- Mn2CoAl (space group P-31m): ML-GGA-PBEsol bulk resistivity at room temperature 56 micro-ohm cm
- Mn3Co4Pd (space group Amm2): ML-r²SCAN G-modulus 76 GPa